Calculated results with some random noise added

With approximate r2SCAN, we obtain for Mg_Ga with a neighbouring V_Ga in the -4 charge state in β-Ga2O3 (remark: The guest and the vacancy have formal charges of one sign, so they may repel, and be kept together only by the definition) an energy barrier for diffusion (excluding formation) (along [0 1 0]) of 1.91 eV.
With approximate HSE06, we obtain for a single Li atom replacing Al as a nearest neighbour of Ge on the Al sublattice in wurtzite AlN a binding energy (positive if they attract) (between neutral defects) of 5.03 eV.
Calculations on La on Hf's site next to Sn on Hf's site in monoclinic HfO2 (space group P21/c) with approximate HSE06 yield a binding energy (positive if they attract) (La_Hf(0) + Sn_Hf(0) → La_Hf–Sn_Hf(0)) of 0.39 eV.
With approximate HSE06, we obtain for Be on C's site next to interstitial C in C (space group Fd-3m) (remark: Be_C–C_i(0) has rearranged away from the named sites) an energy gain upon Be_C(-1) + C_i(+1) → Be_C–C_i(0) of 6.75 eV.
With approximate HSE06, we obtain for substitutional germanium on the zirconium sublattice next to an oxygen interstitial in monoclinic ZrO2 a binding energy of the complex formed via Ge_Zr(0) + O_i(0) → Ge_Zr–O_i(0) of 0.79 eV.
With approximate HSE06, we obtain for Mg on Al's site next to a vacancy of Al in theta-Al2O3 (remark: Mg_Al–v_Al can rearrange into a lower defect) a binding energy for all-neutral constituents of 0.29 eV.
Calculations on B on Si's site next to Mg on Si's site in alpha-quartz SiO2 (space group P3221) with approximate HSE06 (remark: the host may rearrange around B_Si–Mg_Si(+2); the host may rearrange around Mg_Si(+1); a lower state of Mg_Si(+1) may be missing) yield a binding energy of the complex formed via B_Si(+1) + Mg_Si(+1) → B_Si–Mg_Si(+2) of 1.75 eV.
Calculations on Al atom at an interstitial site carrying total charge +1 in GaAs (zinc-blende) with approximate r2SCAN yield a migration energy (in all three dimensions) of 1.13 eV.
With approximate HSE06, we obtain for As in place of one Si atom next to Ga in place of one Si atom in SiGe, ordered as zinc blende (the real alloy is random) (remark: As_Si–Ga_Si(0) can rearrange into a lower defect) a binding energy (positive if they attract) (between neutral defects) of 1.26 eV.
With approximate HSE06, we obtain for N on O's site next to P on Si's site in zircon, ZrSiO4 a binding energy (positive if they attract) (N_O(-1) + P_Si(-1) → N_O–P_Si(-2)) of 0.46 eV.
With approximate HSE06, we obtain for N on the O site beside a F_O substitution in crystalline InGaZnO4, with Ga and Zn ordered in rows a ε(+1/0) − E_V of 1.79 eV.
With approximate HSE06, we obtain for a nearest-neighbor pair of a Se_Si substitution and Ge in place of one Si atom in silicon a pair binding energy (Ge_Si(0) + Se_Si(+2) → Ge_Si–Se_Si(+2)) of 0.45 eV.
With approximate r2SCAN, we obtain for Br interstitial with charge +1 in ZnS (space group F-43m) (zinc-blende) a hopping barrier for long-range diffusion (in all three dimensions) of 1.04 eV.
Calculations on the C_N substitutional defect in the first coordination shell of a single Al atom replacing Ga in wurtzite GaN (space group P63mc) with approximate HSE06 (remark: the host may rearrange around C_N(+3)) yield a fixed-charge binding energy (q = +3) of -0.15 eV.
Calculations on a nearest-neighbor pair of a vacant Y site and a V_O vacancy in C-type Y2O3 with approximate HSE06 (remark: the host may rearrange around v_O–v_Y(+2)) yield a pair binding energy (v_O(+2) + v_Y(0) → v_O–v_Y(+2)) of 1.21 eV.
Calculations on W replacing a Hf atom beside a Si atom occupying a Hf site in HfZrO4 (space group Pc) (an ordered alloy) with approximate HSE06 yield a neutral complex dissociation energy of -0.24 eV.
With approximate HSE06, we obtain for Mo on the In site paired with interstitial F in bixbyite In2O3 (space group Ia-3) (remark: F_i can rearrange into a lower defect) a neutral complex dissociation energy of 2.78 eV.
With approximate HSE06, we obtain for the nearest-neighbour pair of the Be-on-Al substitution and the Be_Al substitutional defect in zinc-blende AlAs a transition level above valence band (0/-1) of 0.12 eV.
With approximate HSE06, we obtain for Ta on the Mo sublattice next to the H_i defect in molybdenite (MoS2) (space group P63/mmc) an energy gain upon Ta_Mo(-1) + H_i(0) → Ta_Mo–H_i(-1) of 0.34 eV.
Calculations on vanadium hopping between interstitial positions in 3C-carborundum (neutral charge state, unpaired electrons: 5) with approximate r2SCAN (remark: In r2SCAN, at the highest saddle, a mostly filled level lies 0.13 eV above the host's conduction edge, so with that method's gap the defect may not hold this charge there; If the spin changes on the way, to 3 unpaired electrons, the barrier in r2SCAN could be as low as 2.88 eV; If the spin changes on the way, to 3 unpaired electrons, the barrier in HSE06 could be as low as 2.90 eV; If the spin changes on the way, to 1 unpaired electrons, the barrier in r2SCAN in the smaller cell could be as low as 3.09 eV) yield an Em (3D) of 3.1 eV.
Calculations on migration of interstitial In in WS2 (space group P63/mmc) (bulk 2H, charge +1) with approximate HSE06 (remark: r2SCAN's barrier changed by -0.28 eV from the smaller supercell to the larger, so it may not be converged in the cell's size) yield an energy barrier for diffusion (excluding formation) (within the (0 0 1) plane) of 1.7 eV.
Calculations on the C_N-Mg_B complex in cubic BN with approximate HSE06 yield a binding energy for all-neutral constituents of 1.75 eV.
Calculations on Li on Zn's site next to interstitial H in zinc-blende ZnSe with approximate HSE06 yield a 0/-2 level relative to the VBM of 2.7 eV.
With approximate r2SCAN, we obtain for B in interstitial configuration in charge state -1 in Si2N2O (space group Cmc21) (orthorhombic) a migration energy (within the (0 0 1) plane) of 4.03 eV.
With approximate HSE06, we obtain for the Al_Ge-Ga_Ge complex in rutile GeO2 a binding energy evaluated at the conduction band's bottom of -0.56 eV.
Calculations on a Sb atom occupying a Sn site beside In substituting for Sn in rutile SnO2 (space group P42/mnm) with approximate HSE06 yield an energy released by the reaction In_Sn(0) + Sb_Sn(+1) → In_Sn–Sb_Sn(+1) of 0.37 eV.
Calculations on a nearest-neighbor pair of a Mg atom occupying a Ti site and a Mg_Ti substitution in tetragonal SrTiO3 (space group I4/mcm) with approximate HSE06 (remark: sensitive to the host's soft mode; the perfect host can distort, which the reference lacks) yield a binding energy for E_F pinned at the conduction band's bottom of -0.58 eV.
With approximate HSE06, we obtain for the nearest-neighbour pair of the Ag-on-Zn substitution and N occupying one O site in zincite (ZnO) a ε(+2/0) measured down from the conduction band edge of 1.53 eV.
Calculations on mobile interstitial Zr, q = +4 in YF3 (space group Pnma) (orthorhombic) with approximate HSE06 (remark: The lowest form's or the saddle's largest moves, in the smaller cell and then in HSE06, add up to over 0.8 Å, so HSE06's value is less sure) yield a migration barrier (along [0 1 0]) of 1.49 eV.
Calculations on carbon on the nitrogen site next to magnesium at a silicon site in β-Si3N4 with approximate HSE06 (remark: C_N–Mg_Si can rearrange into a lower defect) yield a ε(+2/+1) − E_V of -0.04 eV.
Calculations on Al at a Ti site next to interstitial H in rutile TiO2 with approximate HSE06 (remark: sensitive to the host's soft mode) yield an energy gain upon Al_Ti(-1) + H_i(0) → Al_Ti–H_i(-1) of 0 eV.